Rough figures, taken from calculations and perturbed at random

Crystal, Symmetry, Case, Theory, Remark, Result
α-quartz SiO2, P3221, Al on Si's site next to Ge on Si's site, approximate hybrid DFT (HSE06), -, binding energy (positive if they attract) (Al_Si(0) + Ge_Si(0) → Al_Si–Ge_Si(0)) 0.07 eV
4H-CSi, No. 186, (As_Si + As_Si) complex, approximate hybrid DFT (HSE06), -, binding energy (positive if they attract) (As_Si(+1) + As_Si(+1) → As_Si–As_Si(+2)) -0.66 eV
diamond cubic Si, Fd-3m, Au on Si's site next to interstitial Na, approximate hybrid DFT (HSE06), -, binding energy (positive if they attract) (Au_Si(-1) + Na_i(+1) + e⁻ → Au_Si–Na_i(-1)) 0.87 eV
α-GaN, -, (S_N + N_i) complex, approximate hybrid DFT (HSE06), -, binding energy (positive if they attract) (Fermi level at the conduction band's bottom) 0.71 eV
ferroelectric orthorhombic HfO2, -, (Al_Hf + Ta_Hf) complex, approximate hybrid DFT (HSE06), some electrons of Al_Hf–Ta_Hf(-4) may be the host's own; Al_Hf–Ta_Hf(-4) may not be converged; some electrons of Ta_Hf(-3) may be the host's own, binding energy (positive if they attract) (Al_Hf(-1) + Ta_Hf(-3) → Al_Hf–Ta_Hf(-4)) -0.38 eV
GaInO4Zn, No. 10, "(Hf_In + V_Ga) complex, ordered alloy", approximate hybrid DFT (HSE06), Hf_In–v_Ga can rearrange into a lower defect; v_Ga can rearrange into a lower defect, binding energy (positive if they attract) (Hf_In(+1) + v_Ga(-3) → Hf_In–v_Ga(-2)) 1.04 eV
diamond-cubic Ge, No. 227, (Al_Ge + F_i) complex, approximate hybrid DFT (HSE06), -, binding energy (positive if they attract) (Al_Ge(-1) + F_i(-1) → Al_Ge–F_i(-2)) 0.25 eV
m-O2Zr, -, (Ga_Zr + V_O) complex, approximate hybrid DFT (HSE06), -, binding energy (positive if they attract) (Ga_Zr(0) + v_O(+2) → Ga_Zr–v_O(+2)) 0.85 eV
wurtzite AlN, No. 186, (C_N + Hf_Al) complex, approximate hybrid DFT (HSE06), C_N(+5) may not be converged, binding energy (positive if they attract) (Fermi level at the valence band's top) -1.52 eV
HfZrO4, Pc, "N on O's site next to Si on Hf's site, an ordered alloy", approximate hybrid DFT (HSE06), N_O–Si_Hf(+7) may not be converged; the host may rearrange around N_O(+5); N_O(+5) may not be converged, binding energy (positive if they attract) (N_O(+5) + Si_Hf(+1) + h⁺ → N_O–Si_Hf(+7)) 3.51 eV
cubic O3Y2, No. 206, (F_O + Si_Y) complex, approximate hybrid DFT (HSE06), -, binding energy (positive if they attract) (between neutral defects) 2.19 eV